Calculated results with some random noise added

## polar orthorhombic hafnium dioxide, C interstitial migration, doubly negative
approximate DFT (r2SCAN) results
migration energy barrier along the [0 0 1] direction: 1.59 eV